Formula, Symmetry, Case, Functional, Vacuum work function [eV]
hexagonal ruthenium tantalum sulfide RuTa3S6, "P6322, No. 182", (11-21)-oriented surface, ML-r2SCAN, 4.7
cubic zirconium nickel carbide Zr3NiC, "Pm-3m, No. 221", (111)-oriented surface, ML-r2SCAN, 4.1